Values estimated by a neural network (not calculations).

ML-r2SCAN+rVV10 run on film of CuPd(110) on CaTiO3(100) (remark: this method failed a lab check) finished: ideal work of separation = 1.08 J m-2
ML-r2SCAN meta-GGA run on Al2Ti7C7N2 [P3m1] finished: estimated band gap = 0.00 eV